Estimated by a model fitted to DFT

compound; functional; remark; work of separation [J/m²]
Fd-3m TiW(110) [bcc (110)] on Pnnm Pd2B(110); ML-estimated r2SCAN+rVV10; -; 3.7
Al(001) deposited on LaScO3(010); ML-estimated r2SCAN+rVV10; this method failed a lab check: a work of adhesion's change between two substrates; 1.6
CdZnTe2(001) [P-4m2] [zincblende (100)] grown on ZnIn2Te4(100) [I-4]; ML-estimated r2SCAN+rVV10; -; 0.4
Pm-3m PrHg(110) on Pnma Mg2SiO4(101); ML-estimated r2SCAN+rVV10; this method failed a lab check: work of separation; 1.5
NiSb(10-11) [P63/mmc] grown on AcOBr(001) [P4/nmm]; ML-estimated r2SCAN+rVV10; this method failed a lab check: work of separation; 0.4
MoO2(101) [P42/mnm] grown on Ti3AlC2(0001) [P63/mmc]; ML-estimated r2SCAN+rVV10; -; 4.3
Au(110) [Fm-3m] grown on La2O2Se(0001) [P-3m1]; ML-estimated r2SCAN+rVV10; this method failed a lab check: work of separation; 0.9
MoTe2(0001) [P63/mmc] grown on BeSe(111)A [F-43m]; ML-estimated r2SCAN+rVV10; -; 0.4
LuNbO4(010) [C2/c] grown on Ca3VN3(100) [Cmcm]; ML-estimated r2SCAN+rVV10; -; 1
Zr3Al3C5(0001) [P63/mmc] grown on NbPd3(112) [I4/mmm]; ML-estimated r2SCAN+rVV10; -; 3.7
MgPd(111) [Pm-3m] grown on K2SnCl6(111) [Fm-3m]; ML-estimated r2SCAN+rVV10; this method failed a lab check: work of separation; 1.3
KAgO(101) [I4/mmm] grown on Mg2PN3(100) [Cmc21]; ML-estimated r2SCAN+rVV10; -; 0.8
BaSnF6(01-12) [R-3] grown on YTaO4(001) [P2/c]; ML-estimated r2SCAN+rVV10; -; 0.9
Sc2O2S(0001) [P63/mmc] grown on CaSnO3(0001) [R-3]; ML-estimated r2SCAN+rVV10; -; 0.5
LaS(100) [Fm-3m] grown on LaOF(001) [P4/nmm]; ML-estimated r2SCAN+rVV10; this method failed a lab check: work of separation; 1.5
Re(10-10) [P63/mmc] grown on MoB2(10-11) [R-3m]; ML-estimated r2SCAN+rVV10; -; 5.4
Fe(110) deposited on HfC(110); ML-estimated r2SCAN+rVV10; this method has passed no lab check, and failed one on pairs that react; 4.7
Fm-3m TbAs(100) on P41212 Ti5Si4(001); ML-estimated r2SCAN+rVV10; -; 1.9
Zr2Se(100) [Pnnm] grown on Bi2Se3(0001) [R-3m]; ML-estimated r2SCAN+rVV10; this method failed a lab check: work of separation; 1.3
I41/amd Mo2N(101) on Pm-3m HfRu(110); ML-estimated r2SCAN+rVV10; -; 4.7
SnS2(0001) [P-3m1] grown on RbNdS2(0001) [R-3m]; ML-estimated r2SCAN+rVV10; -; 0.3
Pd(111) [Fm-3m] grown on Mn2Au(110) [I4/mmm]; ML-estimated r2SCAN+rVV10; -; 3.9
W2C(111) [Pbcn] grown on Ca2V2O7(100) [P-1]; ML-estimated r2SCAN+rVV10; this method failed a lab check: work of separation; 2.2
Fm-3m LiCl(100) on Fm-3m Cs2TeBr6(100); ML-estimated r2SCAN+rVV10; -; 0.2